# A fitted model's guesses for known or invented materials

- Cs2Rb2ZnSb2 [R-3m, no. 166]: ML-r2SCAN+rVV10 estimated band gap with spin-orbit coupling 1.02 eV